Q: What does ML-r2SCAN give for LaAgIn in P$\bar{6}$m2?
A: The hydrostatic bulk modulus is 56 GPa.

Task: estimate the ML-r2SCAN result for cubic Mo2NbSc in Fm-3m.
Answer: visible light transmission (VLT) through a 10 nm film 20.4 %

Q: What does ML-r2SCAN+rVV10 give for RhSi(110)/InGaP$_2$(112) [zincblende (110)]?
A: The closest atomic contact across the interface is 2.23 Å.

Task: estimate the ML-r2SCAN result for TaMoCN in Cm.
Answer: abs(P(E$_F$)) 1.7 %